compound	symmetry	system	functional	remark	result
Pb<sub>5</sub>Ti<sub>5</sub>O<sub>14</sub>	#1	F<sub>O</sub>, in the growth that favours it most	ML-r²SCAN with HSE06 band edges	further charges may be stable	formation energy with Fermi level in mid gap 0.86 eV
Ba<sub>2</sub>PbTiO<sub>6</sub>	#7	Ti<sub>i</sub>, in the growth that favours it most	ML-r²SCAN with HSE06 band edges	further charges may be stable	formation energy with Fermi level in mid gap 2.05 eV
Sc<sub>2</sub>GeTe<sub>4</sub>	#12	Li<sub>Ge</sub>	an ML model of the study of a defect (r²SCAN+rVV10, against HSE06's band edges)	further charges may be stable	defect's formation energy in mid-gap, under the growth that favours it -0.30 eV
polonium(IV) oxide	#225	F<sub>O</sub>, in the growth that favours it most	ML-r²SCAN with HSE06 band edges	further charges may be stable	formation energy with Fermi level in mid gap -0.56 eV